the Re₃Os/a-HfO₂ interface was studied in ML-r²SCAN (remark: a learned potential made the glass), where its unrelaxed work of adhesion equals 2.58 J m⁻².
Ti3Hf on amorphous Al2O3 with 7 O/nm² between them was studied in ML-r²SCAN (remark: a learned potential made the glass), where its unrelaxed work of adhesion equals 2.46 J m⁻².
the CoAu/a-SiO₂ interface was studied in ML-r²SCAN (remark: a learned potential made the glass), where its unrelaxed work of adhesion equals 0.09 J m⁻².
crystalline Mo3NbN4 on amorphous Al2O3 was studied in ML-r²SCAN (remark: a learned potential made the glass), where its unrelaxed work of adhesion equals 1.53 J m⁻².
Within ML-r²SCAN, the crystalline Hf₃ZrN₄/a-SiO₂ interface (remark: a learned potential made the glass) is found to have an unrelaxed work of adhesion of 0.70 J m⁻².
Within ML-r²SCAN, SrRh on amorphous SiO2 (remark: a learned potential made the glass) is found to have an unrelaxed work of adhesion of 1.90 J m⁻².
the Al₃Cd/a-HfO₂ interface, with 7 interfacial O atoms per nm² was studied in ML-r²SCAN (remark: a learned potential made the glass), where its unrelaxed work of adhesion equals 3.64 J m⁻².
Within ML-r²SCAN, the Zn₃Ru/a-ZrO₂ interface (remark: a learned potential made the glass) is found to have an unrelaxed work of adhesion of 1.09 J m⁻².